* Cd$_4$MgO$_5$ (I4/m): ML-r2SCAN stabilisation energy of the hole polaron 166 meV
* GaAu$_2$Al (P6$_3$/mmc): ML-r2SCAN average interband ε₂ between 800 and 2500 nm 23.3
* Ca$_4$S$_3$Se (Cmmm): ML-r2SCAN+rVV10 universal elastic anisotropy index 0.277
* CoGe$_3$ (I4/mmm): ML-r2SCAN stiffness coefficient c$_{66}$ 64.7 GPa